Estimated by a model fitted to DFT

formula	theory	remark	ideal work of separation [J m⁻²]
Al(110) (Fm-3m)/VNi3(001) (I4/mmm)	ML-predicted r²SCAN+rVV10	-	4.01
Nb3Au(100) (Pm-3n)/Ta3I7(001) (Cmce)	ML-predicted r²SCAN+rVV10	this method failed a lab check: work of separation	0.99
BaAg2(011) (Imma)/Al(110) (Fm-3m)	ML-predicted r²SCAN+rVV10	-	1.26
KAuO2(001) (Pmmm)/GeSe(100) (Pnma)	ML-predicted r²SCAN+rVV10	-	0.26
CaAg(010) (Cmcm)/VTc(110) (Pm-3m)	ML-predicted r²SCAN+rVV10	-	2.18
TaVO5(100) (Pnma)/InPO4(010) (Cmcm)	ML-predicted r²SCAN+rVV10	-	1.36
I4/mmm WSi2(101) on Cmcm NiB(010)	ML-predicted r²SCAN+rVV10	-	3.08
HfB2(11-20) (P6/mmm)/MgAu(100) (Pm-3m)	ML-predicted r²SCAN+rVV10	-	2.78
InSe(0001) (P63/mmc)/ZnSe(111)A (F-43m)	ML-predicted r²SCAN+rVV10	-	0.34
Nb2C(100) (Pnma)/LaTe(100) (Fm-3m)	ML-predicted r²SCAN+rVV10	-	1.88
C(100) (Fd-3m)/Cu2ZnSnSe4(100) (I-4)	ML-predicted r²SCAN+rVV10	-	2.17
VSi-terminated A15-structured V3Si(001) with an Al(001) overlayer	ML-predicted r²SCAN+rVV10	this method has passed no lab check, and failed one on pairs that react	3.19